Surrogate-model predictions

- orthorhombic perovskite NdRhO3(001) with a hexagonal Re(0001) overlayer: surrogate r²SCAN+rVV10 (remark: this method failed a lab check: work of separation) work of separation 3.27 J/m²
- trigonal CuScS2(11-20) with a hexagonal MoSe2(0001) overlayer: surrogate r²SCAN+rVV10 work of separation 0.41 J/m²
- orthorhombic YCuS2(001) with a cubic Mg2Si(111) overlayer: surrogate r²SCAN+rVV10 work of separation 0.71 J/m²
- orthorhombic Ag3Sn(021) with a rutile-type IrO2(100) overlayer: surrogate r²SCAN+rVV10 work of separation 1.9 J/m²
- body-centered cubic Li(110) with a cubic Nb3Ge(100) overlayer: surrogate r²SCAN+rVV10 work of separation 2.05 J/m²
- defect chalcopyrite ZnAl2Se4(100) with a cubic perovskite SrMnO3(100) overlayer: surrogate r²SCAN+rVV10 work of separation 0.68 J/m²
- Al(001)/rock salt-type ZrC(001) interface: surrogate r²SCAN+rVV10 (remark: this method has passed no lab check, and failed one on pairs that react) work of separation 2.21 J/m²
- Li(110)/Al2O3(0001) (corundum type) interface: surrogate r²SCAN+rVV10 (remark: this method failed a lab check: a work of adhesion's change between two substrates) work of separation 1.96 J/m²
- face-centered cubic Au(100) with a hexagonal NbSi2(0001) overlayer: surrogate r²SCAN+rVV10 work of separation 2.88 J/m²
- tetragonal FePd(001) with an orthorhombic PtSi(100) overlayer: surrogate r²SCAN+rVV10 work of separation 4.04 J/m²
- Pnma Ni2Ge(001) on I41/amd Sn(101): surrogate r²SCAN+rVV10 work of separation 2.98 J/m²
- tetragonal BaCu2O2(100) with a tetragonal Mo2N(101) overlayer: surrogate r²SCAN+rVV10 (remark: this method failed a lab check: work of separation) work of separation 2.55 J/m²
- Ru(0001)/B-terminated CuAl2-type Ta2B(001) interface: surrogate r²SCAN+rVV10 (remark: this method has passed no lab check, and failed one on pairs that react) work of separation 5.47 J/m²
- Os(0001)/fluorite-type CdF2(111) interface: surrogate r²SCAN+rVV10 (remark: this method failed a lab check: a work of adhesion's change between two substrates) work of separation 1.15 J/m²
- Pnma PtSi(100) on P4/mmm PdHg(101): surrogate r²SCAN+rVV10 work of separation 2.37 J/m²
- hexagonal TiB2(10-12) with an orthorhombic Ir2Si(100) overlayer: surrogate r²SCAN+rVV10 work of separation 5.35 J/m²
- orthorhombic PdSe2(001) with a hexagonal CuScO2(11-22) overlayer: surrogate r²SCAN+rVV10 work of separation 0.81 J/m²
- cubic ZrO2(110) with a rhombohedral NaLuS2(10-14) overlayer: surrogate r²SCAN+rVV10 work of separation 1.04 J/m²
- P63/mmc LiO(10-12) on I4/mmm Sr4P2O(001): surrogate r²SCAN+rVV10 work of separation 1.34 J/m²
- Hf(0001) on PtCoO2(11−20) (delafossite structure): surrogate r²SCAN+rVV10 (remark: this method has passed no lab check, and failed one on pairs that react) work of separation 4.8 J/m²
- rhombohedral LaCuO2(01-12) with a B1 CdO(100) overlayer: surrogate r²SCAN+rVV10 work of separation 0.97 J/m²
- cubic TlBr(110) with an orthorhombic Sc2Te3(001) overlayer: surrogate r²SCAN+rVV10 work of separation 0.63 J/m²
- rhombohedral TlSbTe2(0001) with a body-centered cubic Ta(110) overlayer: surrogate r²SCAN+rVV10 (remark: this method failed a lab check: work of separation) work of separation 1.7 J/m²
- Im-3m K(110) on Pca21 CoAsS(100): surrogate r²SCAN+rVV10 (remark: this method failed a lab check: work of separation) work of separation 1 J/m²
- Li(110) on SrO(110) (rock salt structure): surrogate r²SCAN+rVV10 (remark: this method failed a lab check: a work of adhesion's change between two substrates) work of separation 1.45 J/m²
- P6222 NbGe2(10-11) on R-3 MnTiO3(01-12): surrogate r²SCAN+rVV10 (remark: this method failed a lab check: work of separation) work of separation 1.41 J/m²
- Pnma IrGe(011) on Fm-3m RbF(100): surrogate r²SCAN+rVV10 (remark: this method failed a lab check: work of separation) work of separation 0.51 J/m²
- P21/c Pd7Se2(001) on Fm-3m Fe3Si(110): surrogate r²SCAN+rVV10 work of separation 3.22 J/m²
- Fm-3m Rh(111) on P6/mmm La10Si8O3(10-10): surrogate r²SCAN+rVV10 work of separation 3.8 J/m²
- matlockite-type BaHBr(001) with a hexagonal ScB2(10-11) overlayer: surrogate r²SCAN+rVV10 (remark: this method failed a lab check: work of separation) work of separation 0.77 J/m²
- hexagonal CdSe(10-10) with a scheelite-type CaZnF4(112) overlayer: surrogate r²SCAN+rVV10 work of separation 0.46 J/m²
- cubic CdF2(110) with an orthorhombic Ca3SiO(001) overlayer: surrogate r²SCAN+rVV10 work of separation 2.16 J/m²